1. SrMnN3 (Cmcm): ML-DFT-HSE06 predicted electronic band gap 0.00 eV